Approximate values: calculated results with some random noise added.

Using approximate r2SCAN, we find that the solute-vacancy binding energy (positive if they attract) for diffusion of the Zr_Rh-Va_Rh complex in fcc Rh (Fm-3m) is about 0.17 eV.
In this work, the solute-vacancy binding energy (positive if they attract) for diffusion of the Sn_Al-Va_Al complex in fcc Al (Fm-3m) at the approximate r2SCAN level is about 0.37 eV.
In the approximate r2SCAN description of diffusion of the Si_Ta-Va_Ta complex in bcc Ta (Im-3m), the solute-vacancy binding energy (positive if they attract) is about 0.5 eV.
Approximate r2SCAN predicts the solute-vacancy binding energy (positive if they attract) for diffusion of the Sn_Ti-Va_Ti complex in hcp Ti (P63/mmc) to be about 0.18 eV.
The solute-vacancy binding energy (positive if they attract) that approximate r2SCAN assigns to vacancy-mediated vanadium diffusion on the Cu sublattice in fcc Cu (Fm-3m) is about 0.1 eV.
Next is Cu migration by the vacancy mechanism in Al (Fm-3m, fcc, on Al's site, paired with a vacancy of Al), where approximate r2SCAN puts the solute-vacancy binding energy (positive if they attract) at -0.03 eV.
